{"compound": "Zn2Ni3B5F25", "space_group": "Pnma", "method": "ML-r2SCAN+U", "conduction-band effective mass [m_e]": 37}
{"compound": "BaPdPtO6", "space_group": "P21212", "method": "ML-r2SCAN", "conduction-band effective mass [m_e]": 8.1}
{"compound": "K2MgSiO4", "space_group": "P21/c", "method": "ML-r2SCAN", "conduction-band effective mass [m_e]": 0.47}
{"compound": "C14H18Cl2N6O6", "space_group": "P63mc", "method": "ML-r2SCAN+rVV10", "conduction-band effective mass [m_e]": 9.4}
{"compound": "Cs2SrP2O7", "space_group": "C2/c", "method": "ML-r2SCAN, without spin-orbit coupling, over all directions", "conduction-band effective mass [m_e]": 0.46}
{"compound": "RbCu2ReAg2SbCl12", "space_group": "C2/c", "method": "ML-r2SCAN+rVV10", "conduction-band effective mass [m_e]": 7.7}
{"compound": "MnCoH4", "space_group": "C2221", "method": "ML-r2SCAN+U+rVV10", "conduction-band effective mass [m_e]": 1.11}
{"compound": "Ca6Mg9W5S12O18", "space_group": "P-1", "method": "ML-r2SCAN", "conduction-band effective mass [m_e]": 2.8}
{"compound": "C28H32N6", "space_group": "P-1", "method": "ML-r2SCAN", "conduction-band effective mass [m_e]": 5.7}
{"compound": "SrMn(BO3)2", "space_group": "R-3", "method": "ML-r2SCAN+U", "conduction-band effective mass [m_e]": 5.9}
{"compound": "MgGeF6", "space_group": "R-3", "method": "ML-r2SCAN", "conduction-band effective mass [m_e]": 0.64}
{"compound": "WNCl3", "space_group": "P-1", "method": "ML-r2SCAN+rVV10", "conduction-band effective mass [m_e]": 6.5}
{"compound": "MnMoF5", "space_group": "C2/c", "method": "ML-r2SCAN+U", "conduction-band effective mass [m_e]": 1.03}
{"compound": "K2VCl3", "space_group": "Pnma", "method": "ML-r2SCAN+rVV10", "conduction-band effective mass [m_e]": 3.4}
{"compound": "Sr8Mg6NbN11", "space_group": "P2221", "method": "ML-r2SCAN", "conduction-band effective mass [m_e]": 0.38}
{"compound": "RbGdBeF6", "space_group": "P21/m", "method": "ML-r2SCAN+rVV10", "conduction-band effective mass [m_e]": 46}